ML estimates for materials that may not exist:

formula  symmetry  theory  remark  result
RbVMo3I3Br9  P-1  ML-r2SCAN+U+rVV10  -  density 4.67 g/cm³
Y₂As₂Si  Immm, orthorhombic  ML-DFT (r2SCAN)  -  cohesive energy 4.92 eV/atom
HfMn₂NbC  I4̄2m, tetragonal  ML-DFT (r2SCAN)  -  bulk over shear modulus 1.43
Ag₃Mg₂  I4/mmm, tetragonal  ML-DFT (r2SCAN)  -  rms Fermi velocity 12.7 ×10⁵ m/s
Ni₉Hf₂Sc  P4/mmm, tetragonal  ML-DFT (r2SCAN)  -  magnetisation 0.040 T
amorphous Si69C20H11 at 2.239 g/cm³  -  ML-r2SCAN+rVV10  a learned potential made the glass  mean bond length 2.172 Å
Co₂GdS₂C  I4/mmm, tetragonal  ML-DFT (r2SCAN)  -  interband ε2 (1.25 eV) 15.6
V₄MgO₁₀  P1, triclinic  ML-DFT (r2SCAN)  -  largest thickness coupling k2 2.39 %